At the ML model of a dielectric-dependent hybrid with spin–orbit coupling level, the β-Al0.75In0.25GaO3–β-AlGaO3 heterointerface (substrate: β-Al1.5Ga0.5O3(−201)) (remark: this method failed a lab check) shows a conduction band step from β-Al0.75In0.25GaO3 to β-AlGaO3 of 0.45 eV.
At the ML model of a dielectric-dependent hybrid with spin–orbit coupling level, the Ca0.5Pb0.5TiO3–sodium tantalate heterointerface (substrate: NdScO3(001)) (remark: this method failed a lab check) shows a conduction band step from Ca0.5Pb0.5TiO3 to NaTaO3 of 0.38 eV.
According to an ML model of a dielectric-dependent hybrid with spin–orbit coupling, the calcium stannate–K0.5Ag0.5SbO3 heterointerface (substrate: LaScO3(001)) (remark: this method failed a lab check) has a conduction band step from CaSnO3 to K0.5Ag0.5SbO3 of -2.27 eV.
At the ML model of a dielectric-dependent hybrid with spin–orbit coupling level, SrHf0.5Sn0.5O3/YInO3 on PbTiO3(001) (remark: this method failed a lab check) shows a conduction band step from SrHf0.5Sn0.5O3 to YInO3 of -1.24 eV.
According to an ML model of a dielectric-dependent hybrid with spin–orbit coupling, the LaAl0.5Sc0.5O3–LaAl0.75Y0.25O3 heterointerface (substrate: Ba0.5Ca0.5Hf0.75Ge0.25O3(001)) (remark: this method failed a lab check) has a conduction band step from LaAl0.5Sc0.5O3 to LaAl0.75Y0.25O3 of -0.09 eV.
According to an ML model of a dielectric-dependent hybrid with spin–orbit coupling, the barium titanate–KNb0.5Sb0.5O3 heterointerface (substrate: SrHf0.5Sn0.5O3(001)) (remark: this method failed a lab check) has a conduction band step from BaTiO3 to KNb0.5Sb0.5O3 of 0.51 eV.
According to an ML model of a dielectric-dependent hybrid with spin–orbit coupling, β-Al1.25In0.25Ga0.5O3/β-Al0.5Ga1.5O3 on β-In0.25Ga1.75O3(−201) (remark: this method failed a lab check) has a conduction band step from β-Al1.25In0.25Ga0.5O3 to β-Al0.5Ga1.5O3 of -0.46 eV.
At the ML model of a dielectric-dependent hybrid with spin–orbit coupling level, the PbZr0.25Sn0.75O3–lanthanum indate heterointerface (substrate: NdGaO3(001)) (remark: this method failed a lab check) shows a conduction band step from PbZr0.25Sn0.75O3 to LaInO3 of 1.23 eV.